compound, functional, interface energy E_int [J m⁻²]
VGe₂/InP (001) Schottky junction, ML-r2SCAN meta-GGA, 1.0
CuTe/CdTe (110) Schottky junction, ML-r2SCAN meta-GGA, 0.4
Ba on AlGaAs2(001), ML-r2SCAN meta-GGA, -2.0
ZrCo₂/CdTe (001) Schottky junction, ML-r2SCAN meta-GGA, 0.7
RhO₂/AlSb (001) Schottky junction, ML-r2SCAN meta-GGA, -5.8
NbC/α-Ga₂O₃ (0001) Schottky junction, ML-r2SCAN meta-GGA, -0.4
LaGe/In₂AsP (001) Schottky junction, ML-r2SCAN meta-GGA, -0.7
Ru₂P/InP (001) Schottky junction, ML-r2SCAN meta-GGA, 0.7
VPt/CdSe (0001̄) Schottky junction, ML-r2SCAN meta-GGA, 0.9
Lu/N-terminated diamond (001) Schottky junction, ML-r2SCAN meta-GGA, -0.2
Nb₃In/N-terminated diamond (111) Schottky junction, ML-r2SCAN meta-GGA, 4.2
Er/c-BN (001) Schottky junction, ML-r2SCAN meta-GGA, 0.7